# Properties predicted by machine learning for possibly hypothetical materials (not first-principles results)

Cd3Tl in contact with a-HfO2 by ML-r2SCAN (remark: a learned potential made the glass; this method failed a lab check) => eWF 3.84 eV
crystalline Sc3MoC4 in contact with a-HfO2 by ML-r2SCAN (remark: a learned potential made the glass; this method failed a lab check) => eWF 3.48 eV
largely disordered LaW in contact with a-HfSiO4 by ML-r2SCAN (remark: a learned potential made the glass; this method failed a lab check) => eWF 3.61 eV
NiW on amorphous SiO2 by ML-r2SCAN (remark: a learned potential made the glass; this method failed a lab check) => eWF 4.30 eV
Al3Pb in contact with a-HfSiO4 by ML-r2SCAN (remark: a learned potential made the glass; this method failed a lab check) => eWF 4.00 eV
largely disordered Hf3Pd in contact with a-Al2O3, with 7 interfacial O atoms per nm² by ML-r2SCAN (remark: a learned potential made the glass; this method failed a lab check) => eWF 3.52 eV
Hf3Pb in contact with a-Al2O3 by ML-r2SCAN (remark: a learned potential made the glass; this method failed a lab check) => eWF 3.84 eV
crystalline Zr in contact with a-ZrO2, with 7 interfacial O atoms per nm² by ML-r2SCAN (remark: a learned potential made the glass; this method failed a lab check) => eWF 3.50 eV
Ga in contact with a-HfO2 by ML-r2SCAN (remark: a learned potential made the glass; this method failed a lab check) => eWF 3.90 eV
crystalline Ta3NbC4 in contact with a-ZrO2 by ML-r2SCAN (remark: a learned potential made the glass; this method failed a lab check) => eWF 3.91 eV
Be3Tc in contact with a-HfSiO4 by ML-r2SCAN (remark: a learned potential made the glass; this method failed a lab check) => eWF 4.01 eV
AlTi on amorphous HfO2 by ML-r2SCAN (remark: a learned potential made the glass; this method failed a lab check) => eWF 3.61 eV
ZrTa on amorphous HfSiO4 by ML-r2SCAN (remark: a learned potential made the glass; this method failed a lab check) => eWF 3.96 eV
Lu3Sc in contact with a-ZrO2 by ML-r2SCAN (remark: a learned potential made the glass; this method failed a lab check) => eWF 3.59 eV
GaTl in contact with a-SiO2 by ML-r2SCAN (remark: a learned potential made the glass; this method failed a lab check) => eWF 3.82 eV
SrNb in contact with a-ZrO2 by ML-r2SCAN (remark: a learned potential made the glass; this method failed a lab check) => eWF 3.54 eV